# Neural-network predictions for known or invented materials (not first-principles results)

Sr2TaMoO6 (space group P21/m) / ML-r²SCAN+U / mh*: 3.10 m_0
SmLuNb2O8 (space group C2/m) / ML-r2SCAN / mh*: 2.31 m_0